Approximate values: calculated results with some random noise added.

In this work, the E$_m$ along [0 1 0] for diffusion of the Sc$_{\mathrm{Al}}$-Va$_{\mathrm{Al}}$ complex in θ-Al$_2$O$_3$ (3- charge state) at the approximate HSE06 hybrid DFT level is 2.30 eV.
In the approximate HSE06 hybrid DFT description of Ga migration by the vacancy mechanism in Y2O3 (Ia-3, bixbyite, on Y's site, paired with a vacancy of Y, charge -3), the 3D migration energy barrier E$_m$ is about 1.74 eV.
Entry for diffusion of the B$_{\mathrm{Ga}}$-Va$_{\mathrm{Ga}}$ complex in zincblende GaAs (3- charge state): approximate r2SCAN meta-GGA 3D migration energy barrier E$_m$ = 3.25 eV.
Property: energy barrier for migration in at least the [1 0 0] direction; system: diffusion of the Cl$_{\mathrm{S}}$-Va$_{\mathrm{S}}$ complex in bulk 2H-WS$_2$ (1+ charge state) (remark: At the highest saddle the closed shell isn't the lowest electronic state); approximate r2SCAN meta-GGA value: 3.63 eV.
Density functional theory with approximate HSE06 hybrid DFT puts the 3D migration energy barrier E$_m$ for Zn migration by the vacancy mechanism in Y2O3 (Ia-3, bixbyite, on Y's site, paired with a vacancy of Y, charge -4) (remark: The guest and the vacancy have formal charges of one sign, so they may repel, and be kept together only by the definition) at 2.1 eV.
At the approximate r2SCAN meta-GGA level, the energy barrier for migration within the (0 0 1) plane for migration of the N interstitial in bulk 2H-WS$_2$ (neutral charge state, unpaired electrons: 1) is about 2.66 eV.
For diffusion of the Sn$_{\mathrm{Hf}}$-Va$_{\mathrm{Hf}}$ complex in polar orthorhombic HfO$_2$ (4- charge state) (remark: The r2SCAN search in the smaller supercell gave a path whose top lies 0.5 eV above this path's highest saddle in that same cell; The r2SCAN search in 96 sites also met a path whose top is at only about 2.2 eV), approximate r2SCAN meta-GGA gives the E$_m$ along [0 0 1] as 2.01 eV.
This section concerns migration of the Zr interstitial in α-quartz SiO$_2$ (2+ charge state, unpaired electrons: 2), whose E$_m$ along [0 0 1] in approximate r2SCAN meta-GGA is 0.4 eV.
With exchange and correlation described by approximate HSE06 hybrid DFT, the energy barrier for migration within the (0 0 1) plane for migration of the Ge interstitial in wurtzite AlN (4+ charge state) (remark: In r2SCAN a form with the displaced host atom further from the guest, or the host further rearranged, lies up to 0.5 eV below the lowest compact form) is 2.4 eV.
